Within ML-r2SCAN, LaY2Sn7 (space group Cmmm) (remark: without LO-TO splitting) is found to have a highest optical phonon frequency at Γ of 178 cm-1. Within ML-r2SCAN, Cl2F4GaO3Rh3 (space group Fm-3m, no. 225) (remark: without LO-TO splitting) is found to have a highest optical phonon frequency at Γ of 745 cm-1. Within ML-r2SCAN, Al4MnTi3W4 (space group P-1, no. 2) (remark: without LO-TO splitting) is found to have a highest optical phonon frequency at Γ of 390 cm-1. Within ML-HSEsol, Ac3Ag3As4 (space group I-43d, no. 220) (remark: without LO-TO splitting) is found to have a highest optical phonon frequency at Γ of 165 cm-1. In2CoGeC4 (space group Cmmm) was studied in ML-r2SCAN (remark: without LO-TO splitting), where its highest optical phonon frequency at Γ equals 1421 cm-1. Within ML-r2SCAN, LuGe (space group Pnma) (remark: without LO-TO splitting) is found to have a highest optical phonon frequency at Γ of 199 cm-1. CuNi3O12Pt3Zn2 (space group P2/c, no. 13) was studied in ML-r2SCAN+U (remark: without LO-TO splitting), where its highest optical phonon frequency at Γ equals 666 cm-1. KPRu (space group P4/nmm, no. 129) was studied in ML-r2SCAN (remark: without LO-TO splitting), where its highest optical phonon frequency at Γ equals 377 cm-1. Ag2GeS2Te (space group Cmc2_1, no. 36) was studied in ML-r2SCAN+rVV10 (remark: without LO-TO splitting), where its highest optical phonon frequency at Γ equals 378 cm-1. HfSnTe3 (space group R-3, no. 148) was studied in ML-r2SCAN+rVV10 (remark: without LO-TO splitting), where its highest optical phonon frequency at Γ equals 170 cm-1. Ba2Ta2O7 (space group P-1) was studied in ML-r2SCAN (remark: without LO-TO splitting), where its highest optical phonon frequency at Γ equals 890 cm-1. Within ML-r2SCAN, β-sodium acid sulfate (remark: without LO-TO splitting) is found to have a highest optical phonon frequency at Γ of 3182 cm-1.